# Surrogate-model predictions for real and hypothetical materials

According to ML-r2SCAN meta-GGA, rhombohedral Ba2CuMg6Ni [R-3m] has an interband ε2 (1 eV) of 26.